ML estimates for real and hypothetical materials

With ML-r2SCAN, we obtain for amorphous SiO2/HfO2 with an oxide layer of 50% Ba and 50% Tm, at 10.9×10¹⁴ cations/cm² (remark: a learned potential made the glass; this method failed a lab check; the HfO2 is largely crystalline) a V_t shift of -0.888 V.

With ML-r2SCAN, we obtain for amorphous SiO2/HfO2 with an oxide layer of 75% Lu and 25% Sc (remark: a learned potential made the glass; this method failed a lab check; the HfO2 is largely crystalline) a V_t shift of -0.216 V.

Calculations on a-SiO2/a-HfO2 (oxide layer: 75% Ba + 25% Mo) with ML-r2SCAN (remark: a learned potential made the glass; this method failed a lab check; the HfO2 is largely crystalline) yield a V_t shift of -1.148 V.

With ML-r2SCAN, we obtain for a-SiO2/a-HfO2 (oxide layer: 50% Nd + 50% Sc) (remark: a learned potential made the glass; this method failed a lab check; the HfO2 is largely crystalline) a V_t shift of -0.381 V.

Calculations on a-SiO2/a-HfO2 (oxide layer: 75% Dy + 25% Zr) with ML-r2SCAN (remark: a learned potential made the glass; this method failed a lab check; the HfO2 is largely crystalline) yield a V_t shift of -0.311 V.

Calculations on a-SiO2/a-HfO2 (oxide layer: 75% Tl + 25% In) with ML-r2SCAN (remark: a learned potential made the glass; this method failed a lab check; the HfO2 is largely crystalline) yield a V_t shift of -1.008 V.

With ML-r2SCAN, we obtain for a-SiO2/a-HfO2 (oxide layer: 75% W + 25% C) (remark: a learned potential made the glass; this method failed a lab check; the HfO2 is largely crystalline) a V_t shift of -0.266 V.

With ML-r2SCAN, we obtain for a-SiO2/a-HfO2 (oxide layer: 50% B + 50% Lu) (remark: a learned potential made the glass; this method failed a lab check; the HfO2 is largely crystalline) a V_t shift of -0.186 V.